A fitted model's guesses:

ML-r2SCAN with HSE06's shift run on glassy Zr26.5Ta5.8O67.6 (remark: a learned potential made the glass; this method failed a lab check) finished: estimated Tauc gap = 4.91 eV
ML-r2SCAN+U and HSE06 run on SnCo2Cl6 (P-31m) finished: electronic permittivity = 3.86
ML-r2SCAN+rVV10 with HSE06 band edges run on tetragonal AgAlSe2(101) covered by hexagonal ZnO(10-10) finished: valence offset (film less substrate) = -1.42 eV
ML-r2SCAN+rVV10 run on Na2PbS2(11-20) surface (P-3) finished: ionization energy = 4.40 eV
ML-r2SCAN+rVV10 with HSE06 band edges run on Fd-3m Si(100) on F-43m InSb(111)A finished: valence offset (film less substrate) = -0.31 eV
ML-r2SCAN with HSE06's shift run on amorphous Si83Au17 oxynitride with 33% N (remark: a learned potential made the glass; this method failed a lab check) finished: estimated Tauc gap = 4.09 eV
ML-r2SCAN run on PdSn on 4H-SiC(0001) finished: interface energy = 1.68 J/m²
ML-r2SCAN run on Ba3W5Zn2(103) surface (P4/mmm) finished: work function = 2.69 eV
ML-r2SCAN run on Nb5N6 (P63/mcm) finished: mean linear thermal expansion at 300 K = 6.1 ppm/K
ML-r2SCAN run on Tb3CoSi2 (I222) finished: bulk modulus = 77 GPa
ML-r2SCAN+rVV10 run on amorphous Ta60B40 at 2.450 g/cm³ (remark: a learned potential made the glass) finished: Young's modulus = 299 GPa
ML-r2SCAN run on PbMg(GaO3)2 (R-3) finished: estimated band gap = 2.03 eV
ML-r2SCAN with hybrid band edges run on amorphous La0.7Y0.3O1.29N0.14/GaN heterojunction (remark: a learned potential made the glass; this method failed a lab check) finished: electron barrier = 1.20 eV
ML-PBEsol run on ScC (Pnma), (001) surface finished: surface energy = 2.05 J/m2
ML-r2SCAN with HSE06's shift run on amorphous W55As45 oxide (remark: a learned potential made the glass; this method failed a lab check) finished: estimated Tauc gap = 4.02 eV
ML-r2SCAN run on ZnZrN2 (Pnma) finished: static dielectric constant = 36.2